Estimates from a network trained on simulations for materials that may not exist (not simulated directly)

ML-r2SCAN+rVV10 with HSE06 band edges predicts that R-3 NaBiO3(0001) on Fd-3m ZnRh2O4(100) has a valence offset (film less substrate) of -1.95 eV.
ML-r2SCAN+rVV10 with HSE06 band edges gives Cs2SnCl6(111) with a B4C(010) overlayer a valence offset (film less substrate) of 2.39 eV.
ML-r2SCAN with HSE06's shift predicts that a-Sr33.6Al17.3O28.5N20.6 (remark: a learned potential made the glass; this method failed a lab check) has an estimated Tauc gap of 2.76 eV.
ML-DD-RSH-CAM predicts that the point defect O_Pb in monoclinic PbBaO2 in P21/c, no. 14 (remark: further charges may be stable) has a transition level above valence band (+1/0) of 1.14 eV.
ML-r2SCAN+rVV10 gives cubic NaCl (common salt) in Fm-3m, no. 225 a shear modulus of 17.7 GPa.
ML-r2SCAN predicts that tetragonal Au2PdCu in I-4m2, no. 119 has a plasma frequency of 6.95 eV.
ML-r2SCAN gives the (110) surface of Nb12VAl3 in Pmmm a surface energy of 2.39 J/m2.
ML-r2SCAN+rVV10 with HSE06 band edges gives Rh(001) on LaScO3(100) (orthorhombic perovskite structure) an electron barrier of 2.67 eV.
ML-r2SCAN+rVV10 gives amorphous indium-germanium-arsenic-tellurium (10 at.% In, 6 at.% Ge, 17 at.% As and 67 at.% Te) (remark: a learned potential made the glass) a density of 5.55 g/cm³.
ML-HSE06 gives a trigonal PtRb2As2S6(21-31) slab in P-3, no. 147 (from the bulk band edges) an ionization potential of 5.49 eV.
ML-r2SCAN+rVV10 predicts that triclinic C20Mg18F4N2NiO6 in P-1, no. 2 has a hole mass of 3.6 m_e.
ML-r2SCAN+rVV10 gives a film of LaS(100) on InGaZnO4(11-20) (remark: this method failed a lab check) a work of separation of 1.88 J/m².
ML-r2SCAN+rVV10 predicts that monolayer PtSe2 on VS2 has a unrelaxed work of separation of 0.31 J/m².
ML-r2SCAN gives amorphous SiO2/HfO2 with a mixed-oxide dipole layer (50% Al, 50% Ge) (remark: a learned potential made the glass; this method failed a lab check; the HfO2 is largely crystalline) a threshold shift of 0.121 V.
ML-HSE06 gives tetragonal BaSbSi4O10 in P4/ncc, no. 130 an estimated band gap of 3.66 eV.
ML-r2SCANh gives Na7Ta2TlO9 in R3 a static dielectric constant of 9.2.
ML-r2SCANh predicts that KCuHfSe3 in P21/m has a static dielectric constant of 15.8.
ML-r2SCAN+rVV10 with HSE06 band edges predicts that a V(110)/Mg2SiO4(100) (olivine type) stack has an electron barrier of 2.30 eV.
ML-r2SCAN predicts that a tetragonal TiBi8F6(101) slab in P422, no. 89 has an ionization potential of 4.63 eV.
ML-r2SCAN gives orthorhombic Y3AsSe2 in Immm, no. 71 a resistivity at 300 K of 22.5 μΩ cm.
ML-r2SCAN+rVV10 predicts that trigonal Ta49As6Se17 in P312, no. 149 has a bulk modulus of 113 GPa.
ML-r2SCAN+rVV10 predicts that a film of AlP(111)B on Cs2O(0001) (remark: this method failed a lab check) has a work of separation of 0.58 J/m².
ML-r2SCAN predicts that Ho on InP(001) has an interface energy of -3.52 J/m².
ML-HSE06 on a learned potential's paths gives oxygen vacancy migration in NaCl-type copper monoxide (ion charge: -2, path: the easiest) a migration barrier of 1.37 eV.